Properties predicted by machine learning for materials that may not exist:

We ran an ML model of a dielectric-dependent hybrid+SOC on the interface of BaSnxGe1−xO3 (x = 0.75) with KTaO3, strained to Ba0.5Pb0.5Zr0.5Sn0.5O3 (001) (remark: this method failed a lab check) and found that its conduction band offset ΔE_c (positive if lower in the first layer) is 1.39 eV.
When a neutral As vacancy defect (Vac_As) in As2MgO6 (C2/m, #12) (As-rich) is calculated with ML-DFT (r2SCAN), the E_f is 10.60 eV.
When P4/nmm TaMoN(001) on R-3m RbNdS2(0001) is calculated with ML-r²SCAN+rVV10 with HSE06 band edges (remark: this method failed a lab check; 4f levels left out), the Schottky barrier Φ_n is 2.51 eV.
We ran ML-r²SCAN+rVV10 on orthorhombic RuAs2(010)/A15 Nb3Au(110), coincidence cell 3 (remark: this method failed a lab check) and found that its W_sep is 3.78 J/m2.
When C15H14N2O5W (P21, #4) is calculated with ML-r²SCAN+rVV10, the B_0 is 13.3 GPa.
We ran ML-r²SCAN+rVV10 on GaLuO6Zn3 (R3m, #160) and found that its shear modulus is 56 GPa.
We ran ML-r²SCAN+rVV10 with HSE06 band edges on Zn on Te's site in Ag2HgSnTe3S (Cm) (in the growth that favours it most) (remark: further charges may be stable) and found that its E_form (E_F at midgap) is 1.97 eV.
When RuTa3W2 (P4/mmm, #123) is calculated with ML-DFT (r2SCAN), the shear modulus is 99 GPa.
We ran ML-r²SCAN+rVV10 on Co5Ni (P-62m, #189) and found that its predicted bandgap is 0.00 eV.
When P at the S position (P_S) in CdHg2S4Zn (I-42m, #121) (at the allowed chemical potentials that minimize its formation energy) is calculated with ML-r²SCAN with HSE06 band edges (remark: further charges may be stable), the E_form (E_F at midgap) is 1.51 eV.
When PbVF5 (P21/c) is calculated with ML-r²SCAN+U, the shear modulus is 23.6 GPa.
We ran ML-DFT (r2SCAN) on the (11-26) surface of AuPSn2 (R3m, #160) and found that its vacuum work function is 4.41 eV.
When amorphous Si67Al19Sr8Sc6 oxide is calculated with an ML model of a learned potential, the ρ is 2.55 g cm⁻³.
When C12Hf7ScTi4 (Pm, #6) is calculated with ML-DFT (r2SCAN), the predicted bandgap is 0.00 eV.
When In0.5625Al0.4375As/In0.8125Ga0.1875As on InP(001) is calculated with ML-HSE06+SOC (remark: this method failed a lab check), the conduction band offset ΔE_c (positive if lower in the first layer) is -0.57 eV.
We ran ML-hybrid DFT (HSE06) on FeNi2O4Sr (P2/m, #10) and found that its predicted bandgap is 2.46 eV.